Machine-learning estimates for materials that may not exist (not calculations)

ML-r2SCAN predicts that Y11Cu12Re3Si5 (P4/mnc) has a volume of 18.5 Å³ per atom.

ML-r2SCAN predicts that NaH3As2O7 (C2/m) has a Frohlich coupling strength for holes of 9.5.

ML-r2SCAN gives Pb4Hf3MnO12 (Cm) an electron polaron mass of 0.85 m₀.

ML-r2SCAN+U+rVV10 gives Mn(CO3)(O2) (P1) a vibrational energy at 0 K of 96 meV per atom.